Approximate values from a learned model for possibly hypothetical materials (not first-principles results)

ML-r2SCAN+rVV10 run on C18H10N2O (P-1) finished: modulus of rigidity (G) = 5.9 GPa
ML-r2SCAN meta-GGA run on C8H12Cd2O11 (P-1) (remark: without LO-TO splitting) finished: maximum zone-center phonon frequency (no LO-TO splitting) = 3500 cm⁻¹
ML-HSE06 hybrid DFT run on SnMgIr4 (F-43m) finished: predicted bandgap = 0.00 eV
ML-GGA-PBEsol run on Ba5CoReCl4O7 (C2/m), (10-1) surface finished: E_surf = 0.44 J/m^2
ML-r2SCAN+rVV10 run on Y4Ti2Ge3N3 (R-3m) finished: modulus of rigidity (G) = 81 GPa
ML-r2SCAN meta-GGA run on In3AsSe2S (021) (Cm) finished: valence band maximum below the vacuum level = 5.93 eV
ML-r2SCAN meta-GGA run on UPa12WN24 (P2_1/c) finished: electron band mass = 8.0 m0
ML-r2SCAN+rVV10 run on TaSi2Pd4Se12 (C2/m) finished: predicted bandgap = 0.00 eV
ML-r2SCAN with HSE06 band edges run on LiBaZnInF6 (F-43m), Li_i, at the allowed chemical potentials that minimize its formation energy (remark: further charges may be stable) finished: formation energy ΔEf with the Fermi level at the center of the bandgap = 1.85 eV
an ML model of a learned potential run on a-Ge37.1O40.3N22.6 finished: density = 3.85 g/cc
ML-r2SCAN meta-GGA run on Er/AlGaN2(0001) Schottky junction finished: interface energy per unit area = -2.28 J/m^2
ML-HSE06 hybrid DFT run on BaYAlTe4 (10-1) (P2_1/c), from the bulk band edges finished: valence band maximum below the vacuum level = 4.60 eV
ML-r2SCAN meta-GGA run on ScIn(BO3)2 (R-3) finished: static dielectric constant κ = 10.9
ML-r2SCAN+rVV10 with HSE06 band edges run on ZnO(11−20) (wurtzite structure) covered by Ni(111) finished: ΦBn = 0.20 eV
ML-r2SCAN+rVV10, from the Fermi surface run on Sr6Zr9V5N8 (Pmmn) finished: ⟨ħω_p⟩ = 2.20 eV
ML-r2SCAN+U run on CaYNiF7 (Cmme) finished: effective mass of holes = 18.4 m0
ML-r2SCAN+D3 run on amorphous gallium-antimony-tellurium-selenium (6 at.% Ga, 61 at.% Sb, 18 at.% Te and 15 at.% Se) (remark: a learned potential made the glass) finished: predicted Eg (without band tails) = 1.02 eV
ML-r2SCAN meta-GGA run on ErTiSb (I4/mmm) finished: resistivity ρ at 300 K = 59 μΩ·cm
ML-r2SCAN meta-GGA run on CsSn3As3 (Pnma) finished: κL (avg., isotopically pure, 300 K, r2SCAN-BTE) = 1.31 W/mK
ML-r2SCAN meta-GGA run on crystalline Os electrode on amorphous HfSiO4 (remark: a learned potential made the glass) finished: unrelaxed interfacial separation energy per unit area = 0.84 J/m^2
ML-r2SCAN meta-GGA run on Pd7GaGe2 (I4/mmm), (631) surface finished: work function φ = 4.67 eV
ML-r2SCAN+rVV10 with HSE06 band edges run on Fd-3m MgSc2S4(100) on Fd-3m Ge(110) finished: barrier height for holes going from the film to the substrate = -2.24 eV
ML-r2SCAN meta-GGA run on Ba2SrLi3P3 (I-4m2) finished: modulus of rigidity (G) = 28.0 GPa
ML-GGA-PBEsol run on YRh5In4 (C2/m) finished: modulus of rigidity (G) = 62 GPa
ML-r2SCAN meta-GGA run on Ru3Be on amorphous HfO2 (remark: a learned potential made the glass) finished: unrelaxed interfacial separation energy per unit area = 2.51 J/m^2
ML-r2SCAN meta-GGA run on Ba2LaGe6 (P-3m1) finished: plasma energy ħω_p = 3.54 eV
ML-r2SCAN meta-GGA run on Ba6HfSi4Sn3O22 (Fmm2), (010) surface, from the bulk band edges finished: valence band maximum below the vacuum level = 5.28 eV
ML-r2SCAN meta-GGA run on LiNdTiO4 (P4/nmm) finished: high-frequency dielectric constant = 4.42
ML-r2SCAN+rVV10 run on BaSiAs2S6 (P2_1/c) finished: ΔHf = -0.85 eV/atom
ML-r2SCAN meta-GGA run on NbCoAl (Imma) finished: modulus of rigidity (G) = 111 GPa
ML-r2SCAN with HSE06 band edges run on AlSbN2 (Ima2), Ge_Al (remark: further charges may be stable) finished: transition level ε(+1/0) measured from the VBM = 1.43 eV
ML-r2SCAN+rVV10 run on Cd4SbPI2 (Pbam) finished: electron band mass = 0.150 m0